Ta5Ru4Rh in P4/mmm
functional: ML-r²SCAN
plasma frequency: 5.20 eV

LiMgPdSn-type MnCoNiAl
functional: ML-r²SCAN
plasma frequency: 5.60 eV

Mo3GaSi5 in I4mm
functional: ML-r²SCAN
plasma frequency: 2.66 eV

NbNi9As2 in P4/mmm
functional: ML-r²SCAN
plasma frequency: 2.53 eV

BaSr2Mg2Ga2 in R-3m
functional: ML-r²SCAN
plasma frequency: 1.86 eV

Sr12AlFe2Ir3 in P3221
functional: ML-r²SCAN
plasma frequency: 1.37 eV

Au4InBiSb2 in P6322
functional: ML-r²SCAN
plasma frequency: 6.07 eV

Rb3Na2Hg9 in Immm
functional: ML-r²SCAN
plasma frequency: 3.11 eV

Ba3MgSi8 in R32
functional: ML-r²SCAN
plasma frequency: 1.23 eV

Fe2RhGa in F-43m
functional: ML-r2SCAN, from the Fermi surface
mean plasma frequency: 5.71 eV

Ba2Ga3Ge2 in C2/m
functional: ML-r²SCAN
plasma frequency: 3.34 eV

Zr10Ge7O3 in P-6
functional: ML-r²SCAN
plasma frequency: 2.23 eV

Ba6AgP2 in I4mm
functional: ML-r²SCAN
plasma frequency: 1.22 eV

ZnIn6Nb in C2/m
functional: ML-r²SCAN
plasma frequency: 4.01 eV

KPt4Ge2 in P42/mnm
functional: ML-r²SCAN
plasma frequency: 3.93 eV

Ca8Mg2Sn2BiO14 in Pmm2
functional: ML-r²SCAN
plasma frequency: 2.05 eV